ML-r²SCAN+rVV10 with HSE06 band edges predicts that the RhTe₂/1L MoSe₂ junction (remark: this method failed a lab check) has an n-type Schottky barrier of 0.99 eV. ML-r²SCAN gives EuGe₃Li₂Ti₂ (R3̄m) an incompressibility of 68 GPa. ML-r²SCAN predicts that a-ZnO–GeO₂–SiO₂ (59 mol% ZnO, 21 mol% GeO₂, 20 mol% SiO₂) (remark: a learned potential made the glass) has a static dielectric constant of 9.6. ML-r²SCAN predicts that Ag2SnSiS4 (Pmn21) has a total (electronic + ionic) dielectric constant of 16.8. ML-r²SCAN with HSE06 band edges gives the point defect V(Na) in NaO₃Sb (Pnma) (remark: further charges may be stable) a (1-/0) level relative to the valence band maximum of 1.11 eV. ML-PBEsol predicts that C₂InTa (R3̄m) has a shear modulus of elasticity of 99 GPa. ML-HSE06 gives Co₂CuF₂O₈P₂ (P1̄) a predicted band gap E_g of 2.84 eV. ML-r²SCAN+rVV10 gives Ga and In on each other's sites in ordered In₀.₂Ga₀.₈S (Pnnm) (charge: 0) a defect formation energy E_form of a closely spaced antisite pair of 0.70 eV. an ML model of an optimally tuned hybrid with spin-orbit coupling gives S₄₈TcTe₁₂Ti₃ (P1̄) a predicted band gap E_g of 1.62 eV. an ML model of the study of a defect (r²SCAN, against HSE06's band edges) predicts that the point defect Zn(Zr) in ordered Ba₀.₂₅Sr₀.₇₅ZrO₃ (P4/mmm) (remark: further charges may be stable) has a defect formation enthalpy at mid-gap E_F under the growth conditions most favourable to the defect of 0.10 eV. ML-r²SCAN+rVV10 gives C₁₄H₁₇ClN₂O₃ (P1̄) a predicted band gap E_g of 2.86 eV. ML-r²SCAN+rVV10 predicts that trigonal CaI₂(0001) on a tetragonal Mo₂B(101) substrate (remark: this method failed a lab check) has an interfacial work of separation of 0.62 J/m2. ML-r²SCAN gives Ge₅Np₃O₁₂ (P2₁/c) an enthalpy of formation of -2.37 eV per atom. ML-r²SCAN gives Sr2Bi2ZnHf3O12 (Cm) (remark: without LO-TO splitting) a maximum zone-center phonon frequency (no LO-TO splitting) of 754 cm⁻¹. an ML model of a dielectric-dependent hybrid + SOC predicts that the interface of Y₀.₅Bi₀.₅InO₃ with Ba₀.₅Pb₀.₅ZrO₃, pseudomorphic on KNbO₃(001) (remark: this method failed a lab check) has a barrier height for electrons going from Y₀.₅Bi₀.₅InO₃ to Ba₀.₅Pb₀.₅ZrO₃ of -0.42 eV. ML-r²SCAN gives BeCu₂HfS₄ (I4̄2m) (at 300 K) an isotopically pure κ_ph of 3.6 W/(m K). ML-HSE06 gives F₈HfZn₂ (C2/m) a high-frequency dielectric constant of 2.26. ML-r²SCAN with HSE06 band edges predicts that interstitial Cu in Ag2CdGeSe3S (Cm) (in the growth that favours it most) (remark: further charges may be stable) has a ΔH_f (E_F = E_VBM + E_g/2) of 0.83 eV. ML-r²SCAN gives MnTe (F4̄3m) (at 300 K) an isotopically pure κ_ph of 9.7 W/(m K). an ML model of a dielectric-dependent hybrid + SOC gives β-Al0.75In0.25GaO3/β-Al1.25In0.25Ga0.5O3 on β-Al0.75In0.5Ga0.75O3(001) (remark: this method failed a lab check) a barrier height for holes going from β-Al₀.₇₅In₀.₂₅GaO₃ to β-Al₁.₂₅In₀.₂₅Ga₀.₅O₃ of 0.21 eV. ML-HSE06 predicts that the point defect Li(Sr) in Ge₂O₅Sr (P1̄) (remark: further charges may be stable) has a (1-/0) level relative to the valence band maximum of 0.93 eV. ML-r²SCAN predicts that Al₂Rh₃Y (Pmc2₁) has a bare plasma frequency ω_pl of 2.94 eV. ML-r²SCAN on a learned potential's paths predicts that Ge migration by the vacancy mechanism in MgAlGaCoGe8 (I-42m) (path: the easiest) has an activation energy for migration of 0.46 eV. ML-r²SCAN+rVV10 predicts that a film of Ga(010) on rock salt-type LiCl(001) (remark: this method failed a lab check) has an interfacial work of separation of 0.19 J/m2. ML-r²SCAN+rVV10 gives Ba₃O₆Te (I4₁/a) a hole mass of 4.9 mₑ. ML-HSE06 + SOC gives the interface of ZnCdSe (Zn fraction 0.3125) with In₀.₂₅Al₀.₀₆₂₅Ga₀.₆₈₇₅As, pseudomorphic on Zn₀.₂₅Cd₀.₇₅Se(001) (remark: this method failed a lab check) a barrier height for electrons going from Zn₀.₃₁₂₅Cd₀.₆₈₇₅Se to In₀.₂₅Al₀.₀₆₂₅Ga₀.₆₈₇₅As of -0.07 eV. ML-r²SCAN predicts that Ca₅O₆Sr (C2/m) (remark: without LO-TO splitting) has a maximum zone-center phonon frequency (no LO-TO splitting) of 486 cm⁻¹. ML-GW (G0W0 from HSE06) predicts that F₁₂Rb₂SbTl₂V (P1̄) has a predicted band gap E_g of 5.38 eV. ML-r²SCAN predicts that amorphous B40Mo25W25Ti10 (remark: a learned potential made the glass) has a ΔE_form of -0.12 eV per atom. ML-r²SCAN gives the point defect V(Mo)× in Mo₃Pt₄ (R3̄) (Mo-rich) an E_form of 1.89 eV. ML-r²SCAN+rVV10 with HSE06 band edges gives a hexagonal LiPd(101̄0) contact to tetragonal BiOI(001) (remark: this method failed a lab check) an n-type Schottky barrier of -0.50 eV. ML-r²SCAN gives the (20-21) surface of Ba9Zn3Ru7 (P-62m) a workfunction of 2.23 eV.